{"compound": "Zr2Pt2GaSb", "space_group": "I-42d", "system": "Te on Sb's site", "method": "ML-r2SCAN with HSE06 band edges", "remark": "further charges may be stable", "transition level below conduction band (+1/0) [eV]": 0.04}